Output of a DFT surrogate for known or invented materials (not first-principles results).

With ML-r²SCAN, we obtain for the (100) surface of CoSiTe4 (P21) an adsorption energy of F by r2SCAN of 0.12 eV.
With an ML model of the study of adsorption in HSE06+D4 (starting from r2SCAN's structures), we obtain for the (001) surface of Sc2SiSn (I41/amd) an adsorption energy of O by HSE06+D4 of -0.68 eV.
With ML-RPBE, we obtain for the (0001) surface of PtY6Se5 (P-3m1) an adsorption energy of H by RPBE of -0.79 eV.
Calculations on the (0001) surface of RhCo3 (P63/mmc) with ML-BEEF-vdW, on RPBE's structures yield an adsorption energy of H by BEEF-vdW of -0.42 eV.
Calculations on the (11-23) surface of Ni8Mg3U (R3m) with ML-RPBE yield an adsorption energy of N by RPBE of -0.96 eV.
With ML-RPBE, we obtain for the (120) surface of Sn7BiY13Te7 (P-1) an adsorption energy of H by RPBE of 0.11 eV.
With an ML model of the study of adsorption in HSE06+D4 (starting from r2SCAN's structures), we obtain for the (110) surface of Ir5Bi3O12 (Ia-3d) an adsorption energy of OH by HSE06+D4 of -0.53 eV.
Calculations on the (001) surface of Ba2MgGeO4 (Pc) with ML-RPBE yield an adsorption energy of H by RPBE of 0.20 eV.